A fitted model's guesses for possibly hypothetical materials (not simulated directly).

crystal  symmetry  method  electron effective mass [electron masses]
Gd6Al2SiS14  P3  ML-r2SCAN meta-GGA  3.8